Surrogate-model predictions

formula & functional & remark & work of separation [J/m²] \\
\hline
orthorhombic BaI2(100) on top of anti-Ruddlesden–Popper Ca4Bi2O(001) & ML-estimated r2SCAN+rVV10 & - & 0.4 \\
marcasite-type NiSb2(010) on top of cubic ScPtSb(110) & ML-estimated r2SCAN+rVV10 & this method failed a lab check: work of separation & 1.4 \\
trigonal Ti3O(10-10) on top of antifluorite Be2C(111) & ML-estimated r2SCAN+rVV10 & this method failed a lab check: work of separation & 2.3 \\
trigonal Ta2C(0001) on top of trigonal Co2AlSi2(11-20) & ML-estimated r2SCAN+rVV10 & - & 4.6 \\
cubic Mg3NF3(100) on top of hexagonal GaS(0001) & ML-estimated r2SCAN+rVV10 & - & 0.4 \\
Pbca HfO2(010) on I4/mmm Ca2ZnN2(001) & ML-estimated r2SCAN+rVV10 & - & 1.6 \\
hexagonal Ni3N(10-11) on top of cubic RhSi(111) & ML-estimated r2SCAN+rVV10 & - & 4.1 \\
cubic CoSi2(110) on top of rock-salt NaI(110) & ML-estimated r2SCAN+rVV10 & this method failed a lab check: work of separation & 0.6 \\
tetragonal TaP(101) on top of cubic La(100) & ML-estimated r2SCAN+rVV10 & - & 3.4 \\
hexagonal TaB2(10-11) on top of β-BeO2H2(001) & ML-estimated r2SCAN+rVV10 & this method failed a lab check: work of separation & 0.8 \\
R-3m SrCN2(01-12) on Pa-3 PtP2(110) & ML-estimated r2SCAN+rVV10 & - & 0.9 \\
bcc W(111) on top of bcc Ta(100) & ML-estimated r2SCAN+rVV10 & - & 5.4 \\
rhombohedral PdCoO2(0001) on top of cubic InP(111)A & ML-estimated r2SCAN+rVV10 & this method failed a lab check: work of separation & 3.3 \\
I4/mmm NbGa3(112) on I41md NbAs(001) & ML-estimated r2SCAN+rVV10 & - & 3.9 \\
hexagonal AuSn(0001) on top of cubic LiBr(100) & ML-estimated r2SCAN+rVV10 & this method failed a lab check: work of separation & 0.3 \\
Cmcm Pd3S(110) on P63/m Nb3Te4(10-10) & ML-estimated r2SCAN+rVV10 & - & 2 \\